These calculated values have been blurred a little, so none is exact

compound; symmetry; system; method; association energy for (In_Hf–N_O)[2-] formed from In_Hf[-] + N_O[-] (energy cost of separating the pair) [eV]
monoclinic HfO2; P21/c; In on Hf's site next to N on O's site; approximate DFT-HSE06; -0.22